Estimates from a network trained on simulations for real and hypothetical materials:

ML-r²SCAN+rVV10 run on scheelite-type LiYF4(112) covered by Ru(0001) (remark: this method failed a lab check) finished: ideal work of separation = 0.62 J/m^2